Machine-learning estimates, not calculations

Within ML-r²SCAN+rVV10, Fm-3m Co2FeAl(110) on Pm-3n Mo3Ge(110) is found to have a separation work of 4.68 J/m².

Within ML-r²SCAN+rVV10, the GeS(100)/BeO(10-10) interface is found to have a separation work of 0.5 J/m².

the Rh2P(110)/Bi(0001) interface was studied in ML-r²SCAN+rVV10, where its separation work equals 1.26 J/m².

Ag(111)/Ca-ended CaZrO3(010) was studied in ML-r²SCAN+rVV10 (remark: this method failed a lab check: a work of adhesion's change between two substrates), where its ideal work of separation (W_sep) equals 0.82 J/m².